# Machine-learning estimates for possibly hypothetical materials (not first-principles results)

1. Ni2SbZr (P63/mmc), neutral Ni monovacancy (V_Ni), Ni-rich: ML-DFT-r2SCAN defect formation enthalpy ΔHf 0.5 eV
2. Ba4F6O (P42/nmc), neutral O monovacancy (V_O), O-rich: ML-r²SCAN+rVV10 defect formation enthalpy ΔHf 6.1 eV
3. Al2Ga2O9Sb2 (Pbam), neutral O monovacancy (V_O), O-rich: ML-DFT-r2SCAN defect formation enthalpy ΔHf 4.3 eV
4. AgBiIn2Se2Te3 (P1), neutral Ag monovacancy (V_Ag), Ag-rich: ML-r²SCAN+rVV10 defect formation enthalpy ΔHf 0.8 eV
5. Au3C6Sc4 (P63/mmc), neutral C monovacancy (V_C), C-rich: ML-DFT-r2SCAN defect formation enthalpy ΔHf 1.1 eV
6. HfO3Zn (Pmma), neutral Zn monovacancy (V_Zn), Zn-rich: ML-r²SCAN+rVV10 defect formation enthalpy ΔHf 5.6 eV
7. HfTa2N2 (P63/mmc), neutral Hf vacancy, Hf-rich: ML-DFT-r2SCAN defect formation enthalpy ΔHf 3.2 eV
8. LaMgSi2 (Cmmm), neutral Si monovacancy (V_Si), Si-rich: ML-DFT-r2SCAN defect formation enthalpy ΔHf 1.3 eV
9. BaSe3 (P-421m), neutral Se vacancy, Se-rich: ML-r²SCAN+rVV10 defect formation enthalpy ΔHf 1.0 eV
10. SrYNiSe3 (C2/m), neutral Se vacancy, Se-rich: ML-DFT-r2SCAN defect formation enthalpy ΔHf 3.2 eV
11. Ir3Zr5 (P63/mcm), neutral Ir monovacancy (V_Ir), Ir-rich: ML-DFT-r2SCAN defect formation enthalpy ΔHf 3.4 eV
12. Ga2S3 (Cc), neutral S monovacancy (V_S), S-rich: ML-DFT-r2SCAN defect formation enthalpy ΔHf 1.7 eV